Estimates for ideal, clean interfaces

[surrogate r²SCAN+rVV10] Pmmn CuTe(001) on C2/m Ga4GeO8(001) (remark: this method failed a lab check: work of separation): work of interfacial separation = 0.33 J m⁻²
[surrogate r²SCAN+rVV10] Im-3m Nb(100)/Fm-3m CeO2(111) stack (remark: this method failed a lab check: work of separation): work of interfacial separation = 3.09 J m⁻²
[surrogate r²SCAN+rVV10] C2/m CoGe(110)/Im-3m Na(100) stack: work of interfacial separation = 1.5 J m⁻²
[surrogate r²SCAN+rVV10] P42/mnm SnO2(101)/I-42d AgGaTe2(110) stack: work of interfacial separation = 0.73 J m⁻²
[surrogate r²SCAN+rVV10] P-6m2 TaN(11-20)/Fm-3m CoSi2(111) stack: work of interfacial separation = 3.13 J m⁻²
[surrogate r²SCAN+rVV10] P63/mmc Tm(0001) on Fm-3m ThN(100): work of interfacial separation = 2.28 J m⁻²
[surrogate r²SCAN+rVV10] Fm-3m Ni(111)/Fm-3m Ca(111) stack: work of interfacial separation = 2.72 J m⁻²
[surrogate r²SCAN+rVV10] P63/mmc Ti3AlC2(0001)/I4/m Ti5Se4(110) stack: work of interfacial separation = 2.43 J m⁻²
[surrogate r²SCAN+rVV10] Pnnm CrB4(100)/Fm-3m Pt(110) stack: work of interfacial separation = 5 J m⁻²
[surrogate r²SCAN+rVV10] Fm-3m VN(100)/Fm-3m ThGe(100) stack: work of interfacial separation = 1.61 J m⁻²
[surrogate r²SCAN+rVV10] R-3m RbLaO2(10-14)/R-3m NaTmS2(10-14) stack: work of interfacial separation = 1.21 J m⁻²
[surrogate r²SCAN+rVV10] Pm-3m AuZn(110)/I41md NbP(101) stack: work of interfacial separation = 2.37 J m⁻²
[surrogate r²SCAN+rVV10] P6/mmm FeSn(10-10)/P63/mmc Li3As(10-10) stack (remark: this method failed a lab check: work of separation): work of interfacial separation = 0.91 J m⁻²
[surrogate r²SCAN+rVV10] Cmcm V2B3(010)/Pa-3 PtAs2(110) stack (remark: this method failed a lab check: work of separation): work of interfacial separation = 3.53 J m⁻²
[surrogate r²SCAN+rVV10] V-terminated V3Si(001)/Pt(001) interface (remark: this method has passed no lab check, and failed one on pairs that react): work of separation (WoS) = 5.93 J m⁻²
[surrogate r²SCAN+rVV10] Fm-3m NdSb(100)/Fm-3m Pb(111) stack: work of interfacial separation = 0.78 J m⁻²
[surrogate r²SCAN+rVV10] Pnma Ni3B(010)/P63/mmc V2AlC(0001) stack: work of interfacial separation = 5.73 J m⁻²
[surrogate r²SCAN+rVV10] Fm-3m Ni(110)/Fm-3m Pt(100) stack: work of interfacial separation = 4.44 J m⁻²
[surrogate r²SCAN+rVV10] I41/amd Sn(100)/P63/mmc Sr(10-10) stack: work of interfacial separation = 1.58 J m⁻²
[surrogate r²SCAN+rVV10] Fm-3m CdF2(111) on Pm-3m SrTiO3(100): work of interfacial separation = 0.86 J m⁻²
[surrogate r²SCAN+rVV10] Fm-3m HoTe(100)/I-42d AgInS2(101) stack (remark: this method failed a lab check: work of separation): work of interfacial separation = 1.08 J m⁻²
[surrogate r²SCAN+rVV10] P63/mcm Ti5Si3(10-10) on Fd-3m Ca2Nb2O7(110) (remark: this method failed a lab check: work of separation): work of interfacial separation = 2.12 J m⁻²
[surrogate r²SCAN+rVV10] Mo-terminated SrMoO3(001)/Cr(110) interface (remark: this method has passed no lab check, and failed one on pairs that react): work of separation (WoS) = 2.94 J m⁻²
[surrogate r²SCAN+rVV10] Pnma YCrO3(100)/Fd-3m Lu2Sn2O7(110) stack: work of interfacial separation = 1.49 J m⁻²
[surrogate r²SCAN+rVV10] P63/mcm Hf5Ge3(10-10)/P6/mmm NbAu2(10-11) stack: work of interfacial separation = 3.89 J m⁻²
[surrogate r²SCAN+rVV10] Fd-3m ZnAl2O4(100) on R-3m Ba3V2O8(01-15): work of interfacial separation = 1.45 J m⁻²
[surrogate r²SCAN+rVV10] Pm-3m YAg(111)/Im-3m Nb(100) stack: work of interfacial separation = 2.7 J m⁻²
[surrogate r²SCAN+rVV10] Fm-3m ThN(100) on P4/mbm Hf3Ge2(110): work of interfacial separation = 2.47 J m⁻²
[surrogate r²SCAN+rVV10] P6/mmm BaAg5(11-21)/P6/mmm YCu5(10-10) stack: work of interfacial separation = 1.87 J m⁻²
[surrogate r²SCAN+rVV10] TiB(101)/Sb(0001) interface (remark: this method has passed no lab check, and failed one on pairs that react): work of separation (WoS) = 1.46 J m⁻²
[surrogate r²SCAN+rVV10] Fm-3m Co2MnGa(110)/Pm-3m CoGa(110) stack: work of interfacial separation = 4.39 J m⁻²
[surrogate r²SCAN+rVV10] Pm-3m KTaO3(110)/P-31m CdAs2O6(10-11) stack: work of interfacial separation = 0.79 J m⁻²